compound & symmetry & theory & largest phonon band gap [cm-1] \\
\hline
Mn$_{5}$O$_{8}$ & No. 12 & ML-r2SCAN+U & 0 \\
CaZnGe$_{2}$P$_{4}$ & No. 82 & ML-r²SCAN & 22 \\
Tl(XeF$_{2}$)$_{2}$(PF$_{6}$) & No. 11 & ML-r2SCAN+rVV10 & 144 \\
Ti$_{6}$Cu$_{3}$Ni$_{4}$Sb$_{4}$As$_{4}$ & No. 220 & ML-r²SCAN & 6 \\
EuCuPtO6 & P-31c & ML-r²SCAN & 68 \\
CsV₃TeAu₃Cl₉ & P1, no. 1 & ML-r2SCAN+rVV10 & 30 \\
TlLuS$_{2}$ & No. 166 & ML-r2SCAN+rVV10 & 29 \\
CaNi$_{2}$Sb$_{2}$ & No. 164 & ML-r2SCAN+rVV10 & 7 \\
In$_{3}$Se$_{2}$ & No. 191 & ML-r²SCAN & 1 \\
Ta$_{4}$CuAs & No. 124 & ML-r²SCAN & 5 \\
Mg2Pa3Tl9Zn4S18 & P4/nmm & ML-r²SCAN & 17 \\
Cs$_{2}$RbFeF$_{6}$ & No. 225 & ML-r2SCAN+U & 110 \\
magnesium bromide (MgBr$_{2}$) & No. 164 & ML-r2SCAN+rVV10 & 32 \\
Ca$_{3}$Sc$_{2}$O$_{5}$F$_{2}$ & No. 139 & ML-r²SCAN & 36 \\
ZnCaCr$_{4}$Se$_{8}$ & No. 216 & ML-r²SCAN & 11 \\
LiSrBO$_{3}$ & No. 14 & ML-r²SCAN & 263 \\
Na2Mg9Tl4F24 & I-4 & ML-r²SCAN & 16 \\
ordered MoTe₀.₅Se₀.₅S & P3m1, no. 156 & ML-r2SCAN+rVV10 & 18 \\
RbAu(IO$_{3}$)$_{4}$ & No. 61 & ML-r²SCAN & 115 \\
GdAgW$_{2}$O$_{8}$ & No. 12 & ML-r²SCAN & 53 \\
BaCa$_{7}$Cd$_{2}$Se$_{10}$ & No. 12 & ML-r2SCAN+rVV10 & 0 \\
La$_{2}$Mg$_{3}$N$_{4}$ & No. 14 & ML-r²SCAN & 0 \\
CuMoO$_{5}$ & No. 85 & ML-r2SCAN+U+rVV10 & 308 \\
Na$_{2}$CrO$_{6}$ & No. 2 & ML-r2SCAN+U & 370 \\
Rb$_{2}$SnP$_{2}$ & No. 72 & ML-r2SCAN+rVV10 & 43 \\
Rb$_{3}$AgSi$_{4}$ & No. 59 & ML-r²SCAN & 135 \\
CaHf(AsO$_{4}$)$_{2}$ & No. 119 & ML-r²SCAN & 223 \\
magnesium gallium selenide (MgGa$_{2}$Se$_{4}$) & No. 82 & ML-r2SCAN+rVV10 & 24 \\
Cu$_{4}$GeTeRu$_{3}$ & No. 11 & ML-r²SCAN & 1 \\
GeMn$_{8}$Fe$_{4}$ & No. 8 & ML-r²SCAN & 0 \\
Rb3Ra2Li4Th3BiSe10 & P212121 & ML-r2SCAN+rVV10 & 65 \\
Cd$_{2}$(PO$_{4}$)(OH) & No. 2 & ML-r²SCAN & 2454 \\